# Learned estimates of DFT results (not simulated directly)

We ran ML-r2SCAN+U on Al3Ti5La6Si3O27 [P-1, no. 2] and found that its effective mass of a hole (m*h) is 12.3 mₑ. We ran ML-HSE06 on a K vacancy in monopotassium phosphoramidate [P63, no. 173] (remark: further charges may be stable) and found that its (0/−) CTL above the VBM is 0.92 eV. We ran ML-G0W0 with spin-orbit coupling on Na4HfSe4 [P42/nmc] and found that its estimated band gap is 4.54 eV. We ran ML-r²SCAN on the (011) surface of LiTaSiO5 [P21/c] and found that its surface energy is 1.16 J/m^2. We ran ML-r2SCAN+rVV10 on the cubic GaSb (110)/rhombohedral KTbS2 (10-14) interface (remark: this method failed a lab check) and found that its ideal work of separation is 0.34 J/m^2. We ran ML-r2SCANh on AlGa4In3Se12S8 [P-1, no. 2] (remark: without LO-TO splitting) and found that its highest phonon wavenumber at q = 0 (without LO–TO splitting) is 430 cm⁻¹. When MnK5Cl8 [Pm, no. 6] is calculated with ML-r2SCAN+U+rVV10, the effective mass of a hole (m*h) is 10.4 mₑ. We ran ML-r2SCAN+rVV10 on the Ti-terminated 211 MAX-structured Ti2GaC (0001)–CuZn (110) interface (remark: this method failed a lab check) and found that its ideal work of separation is 4.07 J/m^2.